Approximate values: calculated results with some random noise added.

Modelling Ti migration by the vacancy mechanism in CdTe (F-43m, zinc-blende, on Cd's site, paired with a vacancy of Cd, charge 0) with approximate DFT (r2SCAN), one finds that the maximum saddle-point energy of jumps in which the solute moves is about 1.03 eV.
Note that the approximate hybrid DFT (HSE06) segregation energy from bulk In₀.₂₅Ga₀.₇₅N for In₀.₂₅Ga₀.₇₅N on (0001) GaN with As substitution for N at the interface (sheet concentration of 2.85×10¹⁴ atoms/cm²) is about -0.14 eV.
Our approximate hybrid DFT (HSE06) estimate of the binding energy for neutral pair from neutral constituents (positive = bound) for C on O's site next to Mg on Hf's site in HfO2 (Pca21) (remark: the host may rearrange around Mg_Hf(0)) is about 5.03 eV.
We report the approximate r2SCAN+rVV10 with HSE06 band edges CBO (film − the substrate) for orthorhombic BaTiO₃(100)/tetragonal HfO₂(001) as about -1.90 eV.
With approximate hybrid DFT (HSE06), the binding energy for Zr_Y⁺ + Zr_Y⁺ ⇌ (Zr_Y–Zr_Y)²⁺ (positive = bound) for Zr on Y's site next to Zr on Y's site in cubic Y2O3 (Ia-3) is about -0.5 eV.
Result for the 2D heterostructure YOBr/SnSe₂, approximate r2SCAN+rVV10 with HSE06 band edges level, CBO (top layer − the bottom layer): about 2.97 eV.
With approximate hybrid DFT (HSE06), the binding energy for B_Si⁻ + F_O⁺ ⇌ (B_Si–F_O)⁰ (positive = bound) for the complex formed by substitutional fluorine on the oxygen site and substitutional boron on the silicon site in quartz (SiO₂) (P3₂21, no. 154) is 3.0 eV.
Q: What is the approximate HSE06 + spin-orbit coupling electron injection barrier shift for the phosphorus dopant replacing silicon at site 2 of atomic plane 2 (coordinated by 4 Si) at the interface between silicon and amorphous Ni₀.₅₀Si₀.₅₀, sample 2? A: about -0.6 eV.
We consider the complex formed by an aluminum-site vacancy and substitutional calcium on the lanthanum site in rhombohedral LaAlO₃ (remark: the host may rearrange around Ca_La–v_Al(0); the host may rearrange around v_Al(+1)), for which the approximate PBE0 binding energy for Ca_La⁻ + V_Al⁺ ⇌ (Ca_La–V_Al)⁰ (positive = bound) is about 1.2 eV.
Estimated single-vacancy formation energy for vanadium migration by the vacancy mechanism in Cu (Fm-3m, fcc, on Cu's site, paired with a vacancy of Cu) (approximate DFT (r2SCAN)): 1.01 eV.
Here the E_m (3D) for migration of the indium interstitial in zinc telluride ZnTe (triply positive) (remark: In r2SCAN a form with the displaced host atom further from the guest, or the host further rearranged, lies up to 0.9 eV below the lowest compact form) is given by approximate DFT (r2SCAN) as about 0.44 eV.
Question: For the complex formed by substitutional nitrogen on the oxygen site and substitutional hafnium on the indium site in bixbyite In₂O₃ (Ia3̄, no. 206) (remark: Hf_In–N_O(+5) has rearranged away from the named sites; Hf_In–N_O(+5) may not be converged), what is the metastable E(4+/5+) - E_VBM in approximate DFT (r2SCAN)? Answer: 0.4 eV.
For a system consisting of In₀.₅Al₀.₅As on (001) In₀.₅Ga₀.₅As with N substitution for As at the interface (sheet concentration of 1.44×10¹⁴ atoms/cm²), the approximate hybrid DFT (HSE06) band offset shift (In₀.₅Al₀.₅As − In₀.₅Ga₀.₅As) is 0.02 eV.
This section concerns migration of the sulfur interstitial in cubic calcium fluoride CaF₂ (Fm3̄m, no. 225, fluorite-type, doubly positive), whose E_m (3D) in approximate hybrid DFT (HSE06) is about 1.20 eV.
